Within ML-r2SCAN+rVV10, AlP(110) covered by CrSi2(10-10) (remark: this method failed a lab check) is found to have a work of separation of 1.98 J/m^2.
CuGaS2(110) covered by SrPd2(111) was studied in ML-r2SCAN+rVV10 (remark: this method failed a lab check), where its work of separation equals 1.62 J/m^2.
Within ML-r2SCAN+rVV10, Pbcn MgNb2O6(100) on P21/m Bi2In4S9(101), fit 3 (remark: this method failed a lab check) is found to have a work of separation of 1.03 J/m^2.
hexagonal NbN(10-10) covered by Ra(100), lattice match 2 was studied in ML-r2SCAN+rVV10 (remark: this method failed a lab check), where its work of separation equals 1.50 J/m^2.
CuInSe2(101) covered by Ru(0001) was studied in ML-r2SCAN+rVV10 (remark: this method failed a lab check), where its work of separation equals 2.09 J/m^2.
Sc3InN(100) covered by VIr3(110), lattice match 2 was studied in ML-r2SCAN+rVV10 (remark: this method failed a lab check), where its work of separation equals 4.36 J/m^2.
Within ML-r2SCAN+rVV10, Im-3m Li(110) on P42/mnm TiO2(100) (remark: this method failed a lab check) is found to have a work of separation of 1.91 J/m^2.
AgGaSe2(101) covered by SrCl2(110) was studied in ML-r2SCAN+rVV10 (remark: this method failed a lab check), where its work of separation equals 0.36 J/m^2.
Cu(110) covered by NbSe3(10-1) was studied in ML-r2SCAN+rVV10 (remark: this method failed a lab check), where its work of separation equals 1.23 J/m^2.
Within ML-r2SCAN+rVV10, CaS(100) covered by TiW(100) [bcc (100)] (remark: this method failed a lab check) is found to have a work of separation of 1.19 J/m^2.
Within ML-r2SCAN+rVV10, TaTe4(100) covered by AuSn(10-11) (remark: this method failed a lab check) is found to have a work of separation of 0.74 J/m^2.
V2AlC(0001) covered by CuSe2(101) was studied in ML-r2SCAN+rVV10 (remark: this method failed a lab check), where its work of separation equals 4.07 J/m^2.